Machine-learning estimates for real and hypothetical materials.

| crystal | symmetry | functional | result |
|---|---|---|---|
| triclinic C24H32N10NiO10 | P-1 | ML-r2SCAN+rVV10 | linear pressure coefficient of Eg -78 meV/GPa |
| Ag2MoO4(110)/AlGaAs2(112) [zincblende (110)] heterojunction | - | ML-r2SCAN+rVV10 with HSE06 band edges | electron barrier from AlGaAs2 into Ag2MoO4 0.15 eV |
| tetragonal BiAu2Y2 | P4/mbm | ML-r2SCAN+rVV10 | average speed of sound 1.79 km s⁻¹ |
| orthorhombic Ca3O2F | Immm | ML-r2SCAN | lowest bare plasma energy over all polarisations 3.21 eV |